Calculated results with some random noise added

approximate DFT-HSE06 run on GaP, vacancy–sulfur defect pair (VP–SP) (remark: S_P–v_P(-1) can rearrange into a lower defect; the host may rearrange around S_P–v_P(-1); S_P–v_P can rearrange into a lower defect; v_P can rearrange into a lower defect) finished: binding energy for (S_P–V_P)′ formed from S_P• + V_P′′ (> 0 is attractive) = 1.09 eV
approximate DFT-HSE06 run on rhombohedral LaAlO3 in R-3c, Mg on Al's site next to Mg on Al's site (remark: the host may rearrange around Mg_Al–Mg_Al(0)) finished: binding energy for neutral defects (> 0 is attractive) = 0.49 eV